Machine-learning estimates, not calculations

I41/amd Sn(110) on Fm-3m KH(100) by estimated r2SCAN+rVV10 (remark: this method failed a lab check: work of separation) → work of separation 0.4 J/m2
TbZn (100) [Pm-3m] deposited on CoB (210) [Pnma] by estimated r2SCAN+rVV10 → work of separation 3.6 J/m2
Y4C5 (100) [Pbam] deposited on Rh (111) [Fm-3m] by estimated r2SCAN+rVV10 → work of separation 2.5 J/m2
YB2 (10-11) [P6/mmm] deposited on CuAl2 (101) [I4/mcm] by estimated r2SCAN+rVV10 → work of separation 2.7 J/m2
Nb2GaC (0001) [P6_3/mmc] deposited on Ni (110) [Fm-3m] by estimated r2SCAN+rVV10 → work of separation 4.9 J/m2
YH2 (110) [Fm-3m] deposited on SrSb2O6 (11-20) [P-31m] by estimated r2SCAN+rVV10 (remark: this method failed a lab check: work of separation) → work of separation 3 J/m2
V (110)/Pd2Si (0001) (Fe2P type) interface by estimated r2SCAN+rVV10 (remark: this method has passed no lab check, and failed one on pairs that react) → work of separation 4 J/m2
Ba3Nb2O8 (0001) [R-3m] deposited on CaNb2O6 (100) [Pbcn] by estimated r2SCAN+rVV10 → work of separation 1.5 J/m2
TiGa3 (001) [I4/mmm] deposited on VB2 (10-12) [P6/mmm] by estimated r2SCAN+rVV10 → work of separation 3.8 J/m2
MgAg (111) [Pm-3m] deposited on PdSb2 (111) [Pa-3] by estimated r2SCAN+rVV10 → work of separation 2.7 J/m2
W (110)/Ti-terminated Ti2AlN (0001) (211 MAX type) interface by estimated r2SCAN+rVV10 (remark: this method has passed no lab check, and failed one on pairs that react) → work of separation 6.2 J/m2
LaPd3 (110) [Pm-3m] deposited on Al (100) [Fm-3m] by estimated r2SCAN+rVV10 → work of separation 3.7 J/m2
NaBr (100) [Fm-3m] deposited on Ba2ZrO4 (001) [I4/mmm] by estimated r2SCAN+rVV10 → work of separation 0.7 J/m2
Pnma TiSi(001) on I41/a CaZnF4(112) by estimated r2SCAN+rVV10 (remark: this method failed a lab check: work of separation) → work of separation 1.4 J/m2
Ca2AsI (10-14) [R-3m] deposited on NaLuS2 (10-14) [R-3m] by estimated r2SCAN+rVV10 → work of separation 0.5 J/m2
Ce (111)/Mo2C (111) (ζ-Fe2N type) interface by estimated r2SCAN+rVV10 (remark: this method has passed no lab check, and failed one on pairs that react) → work of separation 3.6 J/m2
Cmc21 Ge2ON2(110) on Cmcm InPO4(011) by estimated r2SCAN+rVV10 → work of separation 1.6 J/m2
P3121 AlPO4(0001) on P63/mmc GaS(0001) by estimated r2SCAN+rVV10 → work of separation 0.3 J/m2
TaO2 (101) [P4_2/mnm] deposited on Ba3As2O8 (0001) [R-3m] by estimated r2SCAN+rVV10 (remark: this method failed a lab check: work of separation) → work of separation 0.5 J/m2
Pnnm CrB4(100) on P63/m Si3N4(10-10) by estimated r2SCAN+rVV10 (remark: this method failed a lab check: work of separation) → work of separation 3.4 J/m2
Hf2Te (100) [C2/m] deposited on Re (10-11) [P6_3/mmc] by estimated r2SCAN+rVV10 → work of separation 3.3 J/m2
Fm-3m Rh(100) on I-4 Cu2ZnSnS4(100) by estimated r2SCAN+rVV10 (remark: this method failed a lab check: work of separation) → work of separation 2.9 J/m2
MoC (10-10) [P-6m2] deposited on TlAsS2 (001) [P2_1/c] by estimated r2SCAN+rVV10 (remark: this method failed a lab check: work of separation) → work of separation 0.7 J/m2
CoSi2 (111) [Fm-3m] deposited on LaBi (100) [Fm-3m] by estimated r2SCAN+rVV10 → work of separation 1.5 J/m2